* Sc₄Se₄S (I4/m): ML-DFT-HSE06 enthalpy of formation -1.94 eV/atom
* TlMgAsO4·6H2O (Pmn21): ML-r²SCAN+rVV10 enthalpy of formation -1.30 eV/atom